Machine-learning estimates, not calculations

## β-gallia in C2/m, no. 12, complex of a Mn interstitial defect and a substitutional Li impurity at the Ga site
ML-predicted HSE06 results
remark: shallow levels aren't counted
(0/+) thermodynamic transition level above the valence band edge: 2.29 eV

## sapphire (aluminium oxide), complex of a H interstitial defect and a substitutional P impurity at the O site
ML-predicted HSE06 results
remark: shallow levels aren't counted
(4+/6+) thermodynamic transition level above the valence band edge: 0.38 eV

## rhombohedral perovskite lanthanum aluminum oxide, complex of the Al self-interstitial and a substitutional W impurity at the Al site
estimated HSE06 results
remark: shallow levels aren't counted
(+/2+) thermodynamic transition level above the valence band edge: 4.33 eV

## 4H-carborundum in P6$_{3}$mc, no. 186, complex of a substitutional F impurity at the C site and a substitutional As impurity at the C site
estimated HSE06 results
remark: shallow levels aren't counted
(2+/4+) thermodynamic transition level above the valence band edge: 0.28 eV

## rutile germanium oxide in P4$_{2}$/mnm, no. 136, complex of a substitutional P impurity at the Ge site and a substitutional Ag impurity at the Ge site
ML-estimated HSE06 results
remark: shallow levels aren't counted
(2-/-) thermodynamic transition level above the valence band edge: 1.73 eV

## monoclinic hafnium dioxide in P2$_{1}$/c, no. 14, complex of a F interstitial defect and a substitutional La impurity at the Hf site
ML-estimated HSE06 results
remark: shallow levels aren't counted
(2-/0) thermodynamic transition level above the valence band edge: 1.69 eV

## cubic zinc(II) sulfide, complex of a Ni interstitial defect and a substitutional Sb impurity at the Zn site
ML-estimated HSE06 results
remark: shallow levels aren't counted
(+/2+) thermodynamic transition level above the valence band edge: 0.8 eV

## cubic indium sesquioxide, complex of a Cr interstitial defect and a substitutional N impurity at the O site
ML-estimated HSE06 results
remark: shallow levels aren't counted
(5+/6+) thermodynamic transition level above the valence band edge: 0.24 eV

## zincite (zinc monoxide), complex of a substitutional Zr impurity at the Zn site and a substitutional Y impurity at the Zn site
ML-HSE06 results
remark: shallow levels aren't counted
(2+/3+) thermodynamic transition level above the valence band edge: 2.22 eV

## wurtzite gallium mononitride, complex of the N self-interstitial and the Ga self-interstitial
ML-HSE06 results
remark: shallow levels aren't counted
(2+/3+) thermodynamic transition level above the valence band edge: 0.34 eV

## wurtzite beryllium monoxide, complex of a substitutional N impurity at the O site and a substitutional Ga impurity at the O site
ML-HSE06 results
remark: shallow levels aren't counted
(+/2+) thermodynamic transition level above the valence band edge: 3.04 eV

## C in Fd-3m, interstitial H next to interstitial vanadium (V, which isn't a vacancy)
estimated HSE06 results
remark: shallow levels aren't counted
(0/+) thermodynamic transition level above the valence band edge: 3.22 eV